Task: estimate the ML-r2SCAN+rVV10 result for Ca₃GaSb₃ (Cmce) (remark: without LO-TO splitting).
Answer: highest zone-center phonon 239 cm-1